## Ca3Ge2In3Pd (space group P-62m)
ML-r²SCAN results
ε2 at 633 nm: 24.6

## Al4NiPdRh4 (space group C2)
ML-r²SCAN results
ε2 at 633 nm: 18.2

## C4La3Tm4 (space group R3m)
ML-r²SCAN results
ε2 at 633 nm: 12.7

## Al2Ga9Y (space group P4/mmm)
ML-r²SCAN results
ε2 at 633 nm: 28.0

## CoCuTi4 (space group P4/mmm)
ML-r²SCAN results
ε2 at 633 nm: 28.4

## Sc2Nb5Ga4Fe3Ni8 (space group R3m)
ML-r²SCAN results
ε2 at 633 nm: 26.3

## Ca3Ga4Pt4 (space group Immm)
ML-r²SCAN results
ε2 at 633 nm: 14.4

## Ni7PdSc8Zn8 (space group Pnma)
ML-r²SCAN results
ε2 at 633 nm: 20.3